{"compound": "PrRh2B2 (praseodymium rhodium boride)", "space_group": "No. 139", "system": "(104) face", "method": "ML-r2SCAN", "surface energy [J/m²]": 1.78}